Learned estimates of DFT results for known or invented materials (not first-principles results)

Within ML-r²SCAN+rVV10, RbPtPaTe3 (Cmcm) is found to have a hole mass of 1.20 m_e.

Pt3ZnRb4O8 (C2/m, monoclinic) was studied in ML-DFT-r2SCAN, where its hole mass equals 4.6 m_e.

Within ML-r²SCAN+rVV10, CdMgTeSe (R3m, rhombohedral) is found to have a hole mass of 0.57 m_e.

Within ML-r²SCAN+rVV10, Tl5AcBa2SiS8 (P222, orthorhombic) is found to have a hole mass of 0.61 m_e.

Within ML-DFT-r2SCAN, TcSr2LiN4 (R3, rhombohedral) is found to have a hole mass of 6.8 m_e.

Sr16H28N2NiO8 (P1) was studied in ML-r²SCAN+rVV10, where its hole mass equals 9.9 m_e.

Within ML-r²SCAN+rVV10, Al2EuSe4 (Cccm, orthorhombic) is found to have a hole mass of 26.1 m_e.

Cr3Ba5O12F (P21, monoclinic) was studied in ML-r²SCAN+U, where its hole mass equals 31.1 m_e.

NiAsO2 (I422) was studied in ML-DFT-r2SCAN, where its hole mass equals 1.46 m_e.

BiK2CsCl6 (C2/c, monoclinic) was studied in ML-r²SCAN+rVV10, where its hole mass equals 7.9 m_e.

C20H12Br4N2O2 (P-1, triclinic) was studied in ML-r²SCAN+rVV10, where its hole mass equals 5.3 m_e.

C16H10N4O8Zn2 (P21/c) was studied in ML-DFT-r2SCAN, where its hole mass equals 9.8 m_e.